A fitted model's guesses for materials that may not exist (not simulated directly).

tetragonal PrTa$_{2}$Si$_{2}$C (P4/mmm)
functional: ML-r2SCAN meta-GGA
bulk modulus: 164 GPa

tetragonal Ag$_{2}$Mn$_{2}$Bi intermetallic (I4mm)
functional: ML-r2SCAN meta-GGA
formation energy: 0.04 eV per atom